A fitted model's guesses (not first-principles results)

Crystal  Functional  Remark  Result
In0.125Al0.875As0.625P0.375/Zn0.8125Cd0.125Mg0.0625S0.125Se0.875 on a (001) GaAs substrate  ML-HSE06 with spin–orbit coupling  this method failed a lab check  conduction band step from In0.125Al0.875As0.625P0.375 to Zn0.8125Cd0.125Mg0.0625S0.125Se0.875 -0.17 eV
InAs0.625P0.1875Sb0.1875/InGaP (In fraction 0.9375) on a (110) GaSb substrate  ML-HSE06 with spin–orbit coupling  this method failed a lab check  conduction band step from InAs0.625P0.1875Sb0.1875 to In0.9375Ga0.0625P 0.10 eV